Machine-learning estimates (not simulated directly):

60.1HfO₂·29.4La₂O₃·10.5Al₂O₃ glass / ML-r2SCAN with HSE06's shift (remark: a learned potential made the glass; this method failed a lab check) / estimated optical band gap Eg from the Tauc plot 5.52 eV
Fm-3m VN(100) on Fd-3m C(111) / ML-r2SCAN+rVV10 with HSE06 band edges (remark: this method failed a lab check) / electron Schottky barrier 4.36 eV
49.7MgO·27.6SiO₂·10.5La₂O₃·12.2TiO₂ glass / ML-HSE06 (remark: a learned potential made the glass) / estimated electronic band gap taking tail states into account 4.88 eV
NaBa7Bi3Te3 in R3 / ML-GW (G₀W₀@r2SCAN) / estimated Eg 1.92 eV
Ba₆GaNi₃O₁₂ in P1̄, No. 2 / ML-r2SCAN / estimated Eg 0.57 eV
interface between Rh₂Ge and β-Ga₂O₃(2̄01) / ML-r2SCAN with HSE06 band edges (remark: this method failed a lab check) / electron Schottky barrier 0.80 eV
NaTl2InI4 in P2/m / ML-r2SCAN+rVV10 / hole effective mass 0.36 m_e
TiV₆Si₇Ni₁₈ in P4/mmm, No. 123 / ML-r2SCAN / plasma frequency 1.91 eV
TlAgHg2Te3 in Pmm2, (100) surface / ML-r2SCAN+rVV10 / surface energy per unit area 0.31 J m-2
CaSO₄ (anhydrous calcium sulfate) in Cmcm, No. 63, substitutional copper on the calcium site (Cu_Ca) / ML-HSE06 (remark: further charges may be stable) / charge-state transition level (0/-) referenced to the VBM 3.34 eV
amorphous S71La15Zr14 oxide / ML-r2SCAN with HSE06's shift (remark: a learned potential made the glass; this method failed a lab check) / estimated optical band gap Eg from the Tauc plot 5.68 eV
Sr₂NiSn₂ in C2/m, No. 12 / ML-r2SCAN / formation enthalpy -0.55 eV atom⁻¹